# Properties predicted by machine learning for known or invented materials (not first-principles results)

[ML-DD-RSH-CAM] Li4Bi2Te3S3 (space group P4/nnc), Eu on Bi's site (remark: further charges may be stable): (1+/0) thermodynamic transition level above the valence band edge = 0.26 eV
[ML-r2SCAN, without spin-orbit coupling, averaged at 300 K] K5ScTe12 (space group R3m, #160): avg. mh* = 0.76 m₀
[ML-r²SCAN] Ba3In2(HAsO3)6 (space group R-3): predicted band gap = 4.52 eV
[ML-HSE] Ba2LaNpO6 (space group Fm-3m, #225): predicted band gap = 3.07 eV
[ML-r2SCAN+rVV10] hexagonal ScB2 (10-11) on an orthorhombic BaGeO3 (001) substrate (remark: this method failed a lab check): work of separation W_sep = 1.02 J/m²
[ML-r2SCAN+rVV10] rock-salt KF (100) on a cubic RuS2 (100) substrate (remark: this method failed a lab check): work of separation W_sep = 0.32 J/m²
[ML-r2SCAN+rVV10 with HSE06 band edges] C19H20O (space group Cmc2_1, #36), F incorporated on the O sublattice (F_O) (remark: further charges may be stable): (1+/0) thermodynamic transition level above the valence band edge = 0.82 eV
[ML-r2SCAN+rVV10] melt-quenched amorphous HfO2-P2O5-SiO2 (molar ratio 89:4.7:6.3) (remark: a learned potential made the glass): E = 131 GPa
[ML-r²SCAN] Rh dissolved in Cu at 550 K: segregation free energy at grain boundaries (ΔF_seg) = -0.13 eV
[ML-r²SCAN] (Ac,Ba)Ox-inserted amorphous SiO2/HfO2 (inserted cations: 75% Ac, 25% Ba) (remark: a learned potential made the glass; this method failed a lab check; the HfO2 is largely crystalline): threshold-voltage change (ΔVTH) = -0.826 V
[an ML model of a dielectric-dependent hybrid with spin–orbit coupling] LaY0.75Al0.25O3–BaTiO3 heterointerface, strained to LaScO3 (001) (remark: this method failed a lab check): valence band offset (LaAl0.25Y0.75O3 relative to BaTiO3) = -0.35 eV
[ML-r2SCAN+rVV10] graphite contact to monolayer GaSe: unrelaxed work of separation W_sep = 0.28 J/m²